Estimates, from a fitted model

Columns: ML-estimated lattice constant a [nm]; ML-estimated Debye temperature [K]; ML-estimated melting temperature [K]; ML-estimated hardness [gigapascals]; ML-estimated thermal conductivity [W/(m K)]
cubic Ti4V2O (No. 227) is 1.033 430 1824 6.8 5.2
hexagonal AlC4SiY6 (No. 194) is 0.6249 440 2077 7.0 5.9
hexagonal Sb2Si3O9 (No. 176) is 0.682 410 1206 6.8 3.25
tetragonal HoB4Pd4 (No. 137) is 0.6163 360 1743 10.6 16.1
hexagonal Eu3Co13B2 (No. 191) is 0.5316 310 1455 5.6 12.7
hexagonal Lu5In3 (No. 193) is 0.875 180 1632 2.58 6.4
Y1.33Ce0.67Si3N4O3 (P-421m) is 0.742 590 2066 13.3 5.8
cubic KFeMnF6 (No. 227) is 0.950 340 1046 2.78 2.39